These notes report only estimates from a machine-learned model of what the named methods would give, not calculations or measurements. Some random noise has been added.

For a system consisting of a film of Pd(111) on PdCoO2(01-12) with B at 5.8 atoms per nm² at the interface (remark: this method has passed no lab check, and failed one on pairs that react), the ML-r2SCAN+rVV10 relaxed separation work is about 2.54 J/m².
For the relaxed separation work of LiTaO3(10-10) coated with Tl(0001), with 4.3e14 N atoms per square centimetre at the boundary (remark: not checked against measurements), ML-DFT (r2SCAN) yields 0.1 J/m².
The ML-hybrid DFT (HSE06) number for the E_bind (positive means attraction) for neutral defects of Agᵢ–Cd_Sc in cubic Sc₂O₃ is about 5.40 eV.
What does ML-DFT (r2SCAN) give for the interfacial segregation energy of an interstitial Ni atom sitting between the ErSi (CrB type) film and the Ge(001) surface (remark: an idealized interface)? about -0.99 eV.
The relaxed work of separation (impurity left on the energetically preferred surface) for In(101)/rock salt-structured TaN(110) with 7.3 atoms of C per square nanometre between film and substrate (remark: this method has passed no lab check, and failed one on pairs that react), according to ML-r2SCAN+rVV10, is about 2.1 J/m².
Q: What is the ML-r2SCAN+rVV10 work of separation (relaxed separated slabs minus the joined interface, per unit area, with the impurity on its preferred side) for the Sb(0001)/AlN(11-20) interface with S at 0.86 monolayer coverage (remark: this method failed its lab check)? A: 0.23 J/m².
Entry for Re on Si(001) with an extra Sc atom between lattice sites at the interface (remark: an idealized interface): ML-DFT (r2SCAN) segregation energy (energy change on moving the dopant from inside the semiconductor to its most stable interface site) = -3.5 eV.
Evaluating the separation energy per unit area (after relaxation, impurity kept on the side that minimizes the energy) for the Cu(111)/B-terminated ZrB2(0001) interface with 9.9 atoms/nm² of S (remark: not checked against measurements) with ML-DFT (r2SCAN) gives 0.4 J/m².
In ML-DFT (r2SCAN), the interfacial segregation energy associated with a single Na interstitial at the plane of contact between Lu3Si5 and Ge(110) (remark: an idealized interface) is -1.5 eV.
